{"formula": "Ta4Nb3W2", "sg": "C2/m", "xc": "ML-r2SCAN", "density of states at the Fermi level [per eV per atom]": 1.1}
{"formula": "In5Sb3", "sg": "Cmmm", "xc": "ML-r2SCAN", "density of states at the Fermi level [per eV per atom]": 0.48}
{"formula": "Mg3PdCu2In3", "sg": "P-62m", "xc": "ML-r2SCAN", "density of states at the Fermi level [per eV per atom]": 0.29}
{"formula": "ZrV2", "sg": "Fd-3m", "xc": "ML-r2SCAN", "density of states at the Fermi level [per eV per atom]": 1.5}
{"formula": "OsPt3Si2", "sg": "P2_1/m", "xc": "ML-r2SCAN", "density of states at the Fermi level [per eV per atom]": 0.34}
{"formula": "Zr2MnIr5Ge2", "sg": "P4/mbm", "xc": "ML-r2SCAN", "density of states at the Fermi level [per eV per atom]": 0.36}
{"formula": "Y6NiBi2", "sg": "P-62m", "xc": "ML-r²SCAN+rVV10", "density of states at the Fermi level [per eV per atom]": 0.55}
{"formula": "La3Ir2Si3", "sg": "Cmcm", "xc": "ML-r2SCAN", "density of states at the Fermi level [per eV per atom]": 0.65}